bismuth(0001)–zinc gallate (001) (spinel type) interface by ML-r2SCAN+rVV10 with HSE06 band edges → electron barrier height 1.04 eV
zinc(0001)–titanium dioxide (001) (anatase structure) interface by ML-r2SCAN+rVV10 with HSE06 band edges → electron barrier height 0.09 eV
thallium(0001)–yttrium orthoaluminate (010) (orthorhombic perovskite type) interface by ML-r2SCAN+rVV10 with HSE06 band edges → electron barrier height 3.67 eV
scandium(0001)–calcium fluoride (110) (fluorite type) interface by ML-r2SCAN+rVV10 with HSE06 band edges → electron barrier height 2.20 eV
antimony(0001)–alumina(01−12) (corundum structure) interface by ML-r2SCAN+rVV10 with HSE06 band edges → electron barrier height 4.69 eV
lead(111)–carbon(110) (diamond structure) interface by ML-r2SCAN+rVV10 with HSE06 band edges → electron barrier height 4.11 eV
thallium(0001)–zinc fluoride (110) (rutile type) interface by ML-r2SCAN+rVV10 with HSE06 band edges → electron barrier height 0.62 eV
palladium(001)–calcium oxide (110) (rock salt type) interface by ML-r2SCAN+rVV10 with HSE06 band edges → electron barrier height 2.76 eV
thallium(0001)–yttrium tantalate (−111) (M′-fergusonite type) interface by ML-r2SCAN+rVV10 with HSE06 band edges → electron barrier height 1.28 eV
zirconium(0001)–indium oxide (110) (bixbyite structure) interface by ML-r2SCAN+rVV10 with HSE06 band edges → electron barrier height -0.51 eV
iridium(001)–barium fluoride (111) (fluorite type) interface by ML-r2SCAN+rVV10 with HSE06 band edges → electron barrier height 4.16 eV
copper(001)–zirconia(001) (baddeleyite structure) interface by ML-r2SCAN+rVV10 with HSE06 band edges → electron barrier height 1.20 eV
lanthanum(111)–zirconia(001) (baddeleyite structure) interface by ML-r2SCAN+rVV10 with HSE06 band edges → electron barrier height 0.74 eV
Pt(001) on MgAl2O4(001) (spinel structure) by ML-r2SCAN+rVV10 with HSE06 band edges → electron barrier height 3.98 eV
gold(111)–potassium bromide (001) (rock salt type) interface by ML-r2SCAN+rVV10 with HSE06 band edges → electron barrier height 3.19 eV
niobium(110)–Al-terminated lithium aluminate (101) (γ-LiAlO2 type) interface by ML-r2SCAN+rVV10 with HSE06 band edges → electron barrier height 2.63 eV
osmium(0001)–germanium dioxide (110) (rutile structure) interface by ML-r2SCAN+rVV10 with HSE06 band edges → electron barrier height 1.15 eV
titanium aluminide (101)–tin dioxide (101) (rutile type) interface by ML-r2SCAN+rVV10 with HSE06 band edges → electron barrier height -0.37 eV
niobium(110)–tantalum(V) nitride (011) (pseudobrookite type) interface by ML-r2SCAN+rVV10 with HSE06 band edges → electron barrier height 0.17 eV
chromium(110)–hafnium germanate (001) (scheelite type) interface by ML-r2SCAN+rVV10 with HSE06 band edges → electron barrier height 1.86 eV
thallium(0001)–niobium pentoxide (100) (B-type pentoxide type) interface by ML-r2SCAN+rVV10 with HSE06 band edges → electron barrier height 0.30 eV
titanium nitride (001)–Ti-terminated lead titanate (100) (tetragonal perovskite type) interface by ML-r2SCAN+rVV10 with HSE06 band edges → electron barrier height 0.34 eV
CuAu(101)–strontium oxide (001) (rock salt type) interface by ML-r2SCAN+rVV10 with HSE06 band edges → electron barrier height 2.77 eV
iron(110)–yttrium oxide (110) (bixbyite type) interface by ML-r2SCAN+rVV10 with HSE06 band edges → electron barrier height 1.98 eV
gold(001)–yttrium disilicate (110) (thortveitite type) interface by ML-r2SCAN+rVV10 with HSE06 band edges → electron barrier height 3.23 eV
chromium(110)–zinc fluoride (110) (rutile type) interface by ML-r2SCAN+rVV10 with HSE06 band edges → electron barrier height 1.46 eV
palladium(111)–calcium tungstate (001) (scheelite type) interface by ML-r2SCAN+rVV10 with HSE06 band edges → electron barrier height 1.77 eV
platinum(001)–yttrium oxide (110) (bixbyite type) interface by ML-r2SCAN+rVV10 with HSE06 band edges → electron barrier height 2.96 eV
Cu3Au(111)–lithium aluminate (100) (γ-LiAlO2 type) interface by ML-r2SCAN+rVV10 with HSE06 band edges → electron barrier height 2.71 eV
indium(101)–lanthanum oxybromide (001) (matlockite type) interface by ML-r2SCAN+rVV10 with HSE06 band edges → electron barrier height 1.23 eV
copper(001)–Sr-terminated strontium zirconate (101) (orthorhombic perovskite type) interface by ML-r2SCAN+rVV10 with HSE06 band edges → electron barrier height 1.77 eV
Ga(010) on Na2O(110) (antifluorite structure) by ML-r2SCAN+rVV10 with HSE06 band edges → electron barrier height 0.41 eV